Learned estimates of DFT results (not first-principles results).

formula	space group	case	method	remark	result
FeZr2Al3	P4/mmm	(100) surface	ML-r2SCAN	-	work function Φ 3.97 eV
Al0.0625Ga0.9375P0.5Sb0.5/In0.0625Al0.9375As heterojunction on GaAs(001)	-	-	ML-HSE06 with spin–orbit coupling	this method failed a lab check	CBO (second layer relative to the first layer) -0.24 eV
MgGeP2 (magnesium germanium phosphide)	I-42d, #122	V_{Mg} migration, ion charge: 2, path: the easiest	ML-r2SCAN+rVV10 on a learned potential's paths	-	diffusion barrier 0.63 eV
non-crystalline Hf0.37Y0.33La0.3O1.685	-	-	ML-r2SCAN+rVV10	a learned potential made the glass	formation energy E_f -3.77 eV atom⁻¹
non-crystalline Al0.51Nb0.4Zr0.09O1.945	-	-	ML-r2SCAN+rVV10	a learned potential made the glass	Young's modulus of elasticity 114 GPa
amorphous Sn4Te88Se8	-	-	ML-r2SCAN+rVV10	a learned potential made the glass	mass density 5.74 g/cm³
GdNiO3	Pnma	(11-3) surface	ML-RPBE	-	OH adsorption energy (RPBE) 0.59 eV
Co3 Pt4 Rh1(112) slab	I4/mmm, #139	-	ML-r2SCAN	-	surface formation energy 2.11 J/m2
Al1 F6 La1(01-12) slab	R-3, #148	from the bulk band edges	ML-HSE06	-	IP 11.10 eV
C36H34N4O4	P-1, #2	-	ML-r2SCAN+rVV10	-	effective hole mass 9.7 m_e
amorphous Ta64Si20Ti16 oxide	-	-	ML-r2SCAN+rVV10	a learned potential made the glass	Young's modulus of elasticity 87 GPa
V(110)/CaTiO3(001) (orthorhombic perovskite type) interface	-	-	ML-r2SCAN+rVV10 with HSE06 band edges	-	Schottky barrier Φ_n -0.03 eV
Si3N4(10-10) (P31c) contacted by TaB2(10-11) (P6/mmm)	-	-	ML-r2SCAN+rVV10 with HSE06 band edges	this method failed a lab check	Schottky barrier Φ_n 4.01 eV
Mo3 Ti1(101) slab	I4/mmm, #139	-	ML-r2SCAN	-	work function Φ 3.81 eV
K3Ta(O2)4 (potassium tetraperoxotantalate)	I-42m, #121	-	ML-HSE06	without LO-TO splitting	highest phonon wavenumber at q = 0 (without LO–TO splitting) 949 1/cm
Pd1 Ru11 Y1	C2/m, #12	-	ML-r2SCAN	-	predicted band gap E_g 0.00 eV
PbMoO4 (lead(II) molybdate)	C2/m, #12	(110) surface plane, from the bulk band edges	ML-r2SCAN	-	IP 6.22 eV
W(110) on PbO(001) (litharge structure)	-	-	ML-r2SCAN+rVV10	this method failed a lab check	ideal work of separation (W_sep) 1.06 J/m2
As4 Si2 Sr3	C2/c, #15	-	ML-r2SCAN	-	ε_s 14.7
O10 Se1 U1 V2	P-1, #2	-	ML-HSE06	-	high-frequency relative permittivity 3.97
a-SiO2/a-HfO2 (oxide layer: 75% Ca + 25% Zr)	-	-	ML-r2SCAN	a learned potential made the glass; this method failed a lab check; the HfO2 is largely crystalline	V_t shift -0.691 V
a-Tm0.9Al0.1O1.5 gate dielectric on 4H-SiC	-	-	ML-r2SCAN with hybrid band edges	a learned potential made the glass; this method failed a lab check; 4f levels left out	ΔE_c (insulator relative to the semiconductor) 0.17 eV
MgAl2GeN4	I-42m	Mg on Al's site	ML-r2SCAN with HSE06 band edges	further charges may be stable	(-/0) defect level above the top of the valence band 1.02 eV
1L-Bi2Te3 in contact with Au(100)	-	-	ML-r2SCAN+rVV10	-	unrelaxed work of adhesion 0.86 J/m2
Sb2S3(101) (Pnma) contacted by ScSe(100) (Fm-3m)	-	-	ML-r2SCAN+rVV10 with HSE06 band edges	this method failed a lab check	Schottky barrier Φ_n 0.20 eV
P	Cmce	dilute Al solute	ML-r2SCAN+rVV10	-	heat of solution with respect to the pure elemental solute 0.40 eV
Ta(110)/ThO2(110) (fluorite type) interface	-	-	ML-r2SCAN+rVV10	this method failed a lab check	ideal work of separation (W_sep) 1.62 J/m2
non-crystalline Zr0.47Si0.23Sc0.2Y0.1O1.85	-	-	ML-r2SCAN+rVV10	a learned potential made the glass	formation energy E_f -3.54 eV atom⁻¹
TaRh3 on top of H-terminated diamond(111)	-	-	ML-r2SCAN with HSE06 band edges	this method failed a lab check	Schottky barrier Φ_n 4.51 eV
Hf on top of diamond(100)	-	-	ML-r2SCAN	-	interfacial energy 2.00 J/m2
monolayer phosphorene on ZrSiSe	-	-	ML-r2SCAN+rVV10	-	unrelaxed work of adhesion 0.30 J/m2
Zn0.375Cd0.3125Mg0.3125Se/GaAs0.8125P0.1875 heterojunction on GaAs(001)	-	-	ML-HSE06 with spin–orbit coupling	this method failed a lab check	VBO (first layer relative to the second layer) -0.97 eV